Values estimated by a neural network:

According to ML-r2SCAN with HSE06 band edges, N on Se's site in GeIrSe (P21) (remark: further charges may be stable) has a transition level above valence band (0/-1) of 0.34 eV.